compound, space group, case, method, remark, result
Rb6Li3B3Sb2As4, C222, -, ML-r²SCAN+rVV10, -, K_0 20.1 GPa
F6Mn2Pd(021) slab, #8, from the bulk band edges, ML-DFT-HSE06, -, IP 7.62 eV
Ca6CoSn2, P-62m, -, ML-DFT-r2SCAN, -, estimated E_gap 0.00 eV
NiSi(001)/c-BN(110) interface, -, -, ML-r²SCAN+rVV10 with HSE06 band edges, this method failed a lab check, φ_Bn 2.87 eV
C3H5N, #14, -, ML-DFT-r2SCAN, -, mean linear CTE at room temperature 27.6 ×10⁻⁶ K⁻¹
N4Sn2Zr(0001) slab, #164, -, ML-DFT-r2SCAN, -, IP 6.58 eV
ZnIn2GeP4, I-42m, -, ML-DFT-r2SCAN, without LO-TO splitting, highest optical phonon frequency at Γ 365 cm^-1
CaCs2H4, #62, -, ML-DFT-HSE06, -, optical permittivity ε_opt 2.85
CdFeGaO5Sr(010) slab, #19, from the bulk band edges, ML-r²SCAN+U, -, IP 5.95 eV
Al2MgN4Si, #121, substitutional holmium impurity at the magnesium site, ML-DFT-HSE06, further charges may be stable; 4f levels left out, charge-state transition level (0/-) referenced to the VBM 4.73 eV
HfO4Zr, #65, missing zirconium atom, ML-r²SCAN with HSE06 band edges, further charges may be stable, charge-state transition level (0/-) referenced to the VBM 1.14 eV
Ga2AsSb(001)/HfNi2Ga interface, -, -, ML-DFT-r2SCAN, -, interface energy per unit area 0.63 J m⁻²
Sr2Pb, Fm-3m, at 300 K, ML-DFT-r2SCAN, -, isotope-pure lattice thermal conductivity (LTC) 2.63 W/m·K
Sr3SnO(100)/InAs(110) interface, -, -, ML-r²SCAN+rVV10 with HSE06 band edges, this method failed a lab check, φ_Bn -0.38 eV
amorphous Ba81Nb19 oxide, -, -, ML-r²SCAN with HSE06's shift, a learned potential made the glass; this method failed a lab check, estimated band gap energy by the Tauc method 4.14 eV
LaMg4SrY2, #166, -, ML-DFT-r2SCAN, -, free-carrier plasma frequency 2.83 eV